Estimates, from a fitted model

Columns: ML-estimated volume per atom [Å³]; ML-estimated thermal conductivity [W/m·K]
K3MgTiAsS6: 25 0.8
K$_4$CdSiNi$_3$S$_8$: 23 1.1
triclinic Rb$_{13}$Nb$_2$In$_6$As$_{10}$ (P-1): 34 0.8
PO$_2$: 13.5 5.0
BaCd$_3$AgAs$_3$: 25 1.1
CdFeF$_5$: 13.6 2.9
GeLaSm: 29 3.2
Mn0.2FeV0.8: 12.1 16
Sb$_2$B$_3$F$_{18}$: 13.8 2.1
Li$_{26}$Pb$_4$S$_{15}$Br$_{12}$: 21 0.9
ZnSiF$_6$: 11.4 4.0
KNiAu$_3$C$_6$N$_6$: 18.8 1.9
CaZrP$_2$H$_8$O$_{12}$: 10.5 1.4
RbV$_2$I$_3$O$_{13}$: 15.6 1.1
YSi$_6$: 19.3 13
CsEr2Cl7: 30 0.8
Er3Al2Ni6: 15.8 17
Ba$_5$CaO$_6$: 19.8 1.4
Zr$_{12}$TlCo$_6$Cl$_5$: 19.2 3.1
Ir6Pt: 14.3 100
NbO$_4$F$_4$Br: 15.1 1.4
tetragonal Yb$_2$Zn$_2$GeO$_7$ (P-42$_1$m): 12.1 3.9
BrO3SeY: 19.2 2.2
CaIrAu2O4: 14.0 4.4